{"compound": "La₂MgNi₃As₄", "space_group": "P4̄m2", "method": "ML-r²SCAN", "predicted VBM–CBM gap [eV]": 0.00}
{"compound": "Gd2Zr3ZnGe4", "space_group": "P-4m2", "system": "(103) surface", "method": "ML-r²SCAN", "specific surface energy [J/m2]": 1.46}
{"compound": "CdSnSbP", "space_group": "Cc", "system": "Zr_Sn defect", "method": "ML-DD-RSH-CAM", "remark": "further charges may be stable", "ε(0/+1) − Ev [eV]": 0.01}
{"compound": "Ta₃N₅(011) (pseudobrookite type) covered by CoAl(110)", "method": "ML-r2SCAN+rVV10", "remark": "this method failed a lab check", "work of separation W_sep [J/m2]": 1.76}
{"compound": "YIr2 on c-BN(001)", "method": "ML-r²SCAN", "interface energy E_int [J/m2]": 3.43}
{"compound": "Ti₂Si₂NiN₅", "space_group": "P6/mmm", "method": "ML-r2SCAN, quasi-harmonic to first order", "αV/3 at 300 K (r2SCAN) [×10⁻⁶ K⁻¹]": 6.2}
{"compound": "CaCu₂F₁₂", "space_group": "P1̄", "method": "ML-r2SCAN+U+rVV10", "shear modulus G [GPa]": 13.5}
{"compound": "YC₂ deposited on AlAs(001)", "method": "ML-r²SCAN", "interface energy E_int [J/m2]": -0.07}
{"compound": "CaHfRh₄Si₄", "space_group": "P4/mmm", "method": "ML-r²SCAN", "plasma frequency [eV]": 4.03}
{"compound": "Li₂SeO₄·H₂O", "space_group": "P2₁", "method": "ML-r²SCAN", "remark": "without LO-TO splitting", "highest-frequency Γ mode without LO–TO splitting [cm^-1]": 3706}
{"compound": "Mo₄GaN₂", "space_group": "Pbca", "method": "ML-r²SCAN", "plasma frequency [eV]": 3.34}
{"compound": "Hf₀.₅₃Al₀.₃₄Si₀.₁₃Ox glass", "method": "ML-r2SCAN with HSE06's shift", "remark": "a learned potential made the glass; this method failed a lab check", "predicted optical band gap Eg from the Tauc plot [eV]": 5.78}